Estimates, from a fitted model

For each compound: ML-estimated forbidden gap [eV]; ML-estimated linear thermal expansion coefficient [10⁻⁶/K]; ML-estimated maximum zone-centre phonon frequency [wavenumbers]; ML-estimated Debye temperature [kelvin]; ML-estimated rigidity modulus [GPa]
La3AgC4N4O12, 4.0, 15, 1932, 333, 24.4
BSb0.9P0.1, 1.4, 4.5, 709, 488, 91
Bi2Se2.92S0.08, 0.46, 15, 194, 175, 19.0
KHSe (#11), 3.8, 29, 2374, 172, 6.7
AlGaP1.84As0.16, 2.3, 4.7, 445, 459, 50
MnCl1.8Br0.2, 5.2, 21, 290, 218, 11.7
Rb0.06CsIn0.94Se2, 2.7, 22, 233, 137, 9.0
Ag2Al2GeTe6, 1.0, 10, 335, 179, 15.8